Estimates, from a fitted model

For each compound: ML-estimated electron affinity χ [eV]; ML-estimated ΔH_f [eV/atom]
Cu0.2Rb0.8InSe2 3.4 -0.9
Cu4Ge2OsS8 4.8 -0.42
CH6NZrCl3 3.1 -0.9
Bi4Ba3Se9 3.9 -1.1
InK 2.0 -0.22
Rb0.5Cs1.5S 0.09 -1.3
TiH6CNCl3 3.8 -0.76
ZnS0.95Cl0.05 3.8 -1.1